Estimates, from a fitted model

Each compound, then its ML-estimated isotropic shear modulus [GPa]
Zr0.97Er0.03O1.971: 90
ZnSb2: 24
Ag0.5Na0.5MgF3 (space group Pnma): 35
As4RuPb3O11: 20
IrCoCl6: 12
Ni2CdTiNd6Sb5: 37
WSbTi: 78
InHfP3O11: 43